Machine-learning estimates, not calculations

{"compound": "β-Si3N4", "system": "Ga_N-Ti_Si pair", "method": "ML-estimated HSE06", "remark": "shallow levels aren't counted", "depth of the +2/+1 level below the CBM [eV]": 4.48}
{"compound": "cubic Y2O3", "space_group": "Ia-3", "system": "interstitial N beside substitutional Zn on the Y sublattice", "method": "ML-estimated HSE06", "remark": "shallow levels aren't counted", "distance of the +2/+1 level below the conduction band [eV]": 4.48}
{"compound": "α-quartz SiO2", "system": "first-neighbour pair formed by the Na interstitial and the Na_i defect", "method": "ML-predicted HSE06", "remark": "shallow levels aren't counted", "+2/0 transition level relative to the CBM (downward) [eV]": 2.65}
{"compound": "wurtzite GaN", "space_group": "P63mc", "system": "Mo on Ga's site next to interstitial Li", "method": "ML-estimated HSE06", "remark": "shallow levels aren't counted", "depth of the +1/0 level below the CBM [eV]": 0.17}
{"compound": "hafnon, HfSiO4", "system": "complex of Zn at a site normally held by Hf and Nb occupying one Si site at nearest-neighbour separation", "method": "surrogate HSE06", "remark": "shallow levels aren't counted", "-2/-3 level below the conduction band minimum [eV]": 0.92}
{"compound": "monoclinic HfO2", "system": "C on O's site next to W on Hf's site", "method": "surrogate HSE06", "remark": "shallow levels aren't counted", "transition level below conduction band (-2/-3) [eV]": 0.05}
{"compound": "α-Al2O3", "system": "complex of Fe at an Al site and La in place of one Al atom", "method": "ML-estimated HSE06", "remark": "shallow levels aren't counted", "CBM-referenced depth of ε(+1/0) [eV]": 6.73}
{"compound": "Hf0.5Zr0.5O2 in hafnia's polar orthorhombic form, with Hf and Zr in alternate (001) planes", "system": "In_Zr-P_Zr pair", "method": "ML-predicted HSE06", "remark": "shallow levels aren't counted", "ε(0/-2) measured down from the conduction band edge [eV]": 1.1}